Q: What does ML-r2SCAN+U give for BeAlVSiO6 in Pna21, No. 33?
A: The hole effective mass is 14.0 m_0.

Q: What does ML-r2SCAN+rVV10 give for Y4Ag6HgSe4S6 in P-1, No. 2?
A: The hole effective mass is 0.90 m_0.

Task: estimate the ML-DFT-r2SCAN result for BiSnSbO6 in P312, No. 149.
Answer: hole effective mass 0.68 m_0

Q: What does ML-DFT-r2SCAN give for SrSbO3 in C2/m, No. 12?
A: The hole effective mass is 0.80 m_0.

Q: What does ML-r2SCAN+rVV10 give for Zn3TePb2O8 in P21, No. 4?
A: The hole effective mass is 3.21 m_0.

Task: estimate the ML-DFT-r2SCAN result for Hf8O13Se3 in P1, No. 1.
Answer: hole effective mass 1.17 m_0

Q: What does ML-r2SCAN+rVV10 give for RbCdPSe4 in P21/m, No. 11?
A: The hole effective mass is 1.08 m_0.

Task: estimate the ML-DFT-r2SCAN result for MgTi4O9 in C2/m, No. 12.
Answer: hole effective mass 5.1 m_0

Q: What does ML-DFT-r2SCAN give for Ba4SrCu2Te3S12 in Pm?
A: The hole effective mass is 1.29 m_0.

Q: What does ML-DFT-r2SCAN give for CaSnF6 in I4mm, No. 107?
A: The hole effective mass is 6.3 m_0.

Q: What does ML-HSE06+SOC give for Cd2SnGeAs4 in I-4?
A: The hole effective mass is 0.320 m_0.

Task: estimate the ML-r2SCAN+rVV10 result for BiHgO2Cl in Pnma, No. 62.
Answer: hole effective mass 2.64 m_0

Q: What does ML-DFT-r2SCAN give for Y3AgSnS7 in P63, No. 173?
A: The hole effective mass is 1.30 m_0.

Q: What does ML-r2SCAN+rVV10 give for CsRb6Na2Y3I18 in P21/m, No. 11?
A: The hole effective mass is 3.15 m_0.

Task: estimate the ML-DFT-r2SCAN result for Bi2ZnO5 in Pbca, No. 61.
Answer: hole effective mass 5.0 m_0

Q: What does ML-r2SCAN+rVV10 give for NbCl5 in Pmc21?
A: The hole effective mass is 7.1 m_0.

Q: What does ML-r2SCAN+rVV10 give for SnSi2Se6 in C2/c, No. 15?
A: The hole effective mass is 1.18 m_0.

Q: What does ML-DFT-r2SCAN give for HfVO4 in P2/c?
A: The hole effective mass is 6.1 m_0.

Q: What does ML-DFT-r2SCAN give for Bi3CuS5 in I-4, No. 82?
A: The hole effective mass is 1.26 m_0.

Task: estimate the ML-r2SCAN+U result for Mg2Fe17P6O41 in Pm, No. 6.
Answer: hole effective mass 11.5 m_0

Q: What does ML-DFT-r2SCAN give for Ba2Mg2SiWO9 in Cm, No. 8?
A: The hole effective mass is 4.4 m_0.

Q: What does ML-DFT-r2SCAN give for GdTaO4 in C2/c, No. 15?
A: The hole effective mass is 2.38 m_0.

Q: What does ML-DFT-r2SCAN give for Lu3TaS7 in P-1?
A: The hole effective mass is 0.87 m_0.

Task: estimate the ML-DFT-r2SCAN result for Ho(ClO4)3 in P63/m, No. 176.
Answer: hole effective mass 13.0 m_0